Approximate values from a learned model for materials that may not exist (not first-principles results).

Compound & Symmetry & Theory & Formation enthalpy [eV atom⁻¹] \\
\hline
Ba$_3$RuBi$_3$ & P1 & ML-r2SCAN meta-GGA & -0.73 \\
Hf$_{21}$FeNi$_8$B$_{30}$W$_7$ & I4/mmm & ML-r2SCAN meta-GGA & -0.81 \\
HfZr$_2$TiReOs$_3$ & P4mm & ML-GGA-PBEsol & -0.51 \\
BaAg$_2$GeS$_4$ & Ama2 & ML-HSE06 hybrid DFT & -0.89 \\
Mn8CaAu2 & C2/m & ML-r2SCAN meta-GGA & -0.14 \\
Sc$_4$Hf$_4$SnC$_6$ & P$\bar{3}$m1 & ML-r2SCAN meta-GGA & -0.88 \\
Bi$_3$ScO$_6$ & P2$_1$/c & ML-r2SCAN meta-GGA & -1.88 \\
Ca$_3$La$_2$Ir$_3$Rh$_3$ & P2$_1$ & ML-r2SCAN meta-GGA & -0.58 \\
La$_4$Y$_6$H$_5$Br$_{25}$ & Pm & ML-r2SCAN+U & -1.99 \\
Rb$_3$KPd$_2$Te$_2$O$_{10}$ & Pmmn & ML-r2SCAN+U & -1.39 \\
LiPd2Tl & I4/mmm & ML-r2SCAN meta-GGA & -0.43 \\
BaNiIrP$_2$ & I$\bar{4}$m2 & ML-r2SCAN meta-GGA & -0.92 \\
NiCu8Sn3 & I-42m & ML-r2SCAN meta-GGA & 0.02 \\
Ba2MoO5 & P1 & ML-HSE06 hybrid DFT & -2.56 \\
La$_{12}$Co$_6$Ga & R$\bar{3}$m & ML-r2SCAN meta-GGA & -0.01 \\
Tm12HfCr7Si12 & C2/m & ML-r2SCAN meta-GGA & -0.65 \\
Li$_2$TlCl$_3$ & Pmc2$_1$ & ML-r2SCAN+rVV10 & -1.79 \\
Sc3Pt2CuSnSb2 & P3m1 & ML-r2SCAN meta-GGA & -1.09 \\
Li$_2$FeP$_4$S$_{12}$ & C2 & ML-HSE06 hybrid DFT & -0.47 \\
SrPdCu$_{11}$ & C2/m & ML-r2SCAN meta-GGA & -0.03 \\
HfCu$_2$Au$_3$ & Pca2$_1$ & ML-r2SCAN meta-GGA & -0.30 \\
Li8MgAg2Sb6Ir3 & P-421m & ML-r2SCAN meta-GGA & -0.47 \\
Mg$_{10}$Ti$_3$Zn$_6$In$_5$ & P$\bar{1}$ & ML-r2SCAN meta-GGA & -0.10 \\
Zn2GaCo3Rh2 & P4/nmm & ML-r2SCAN meta-GGA & -0.24 \\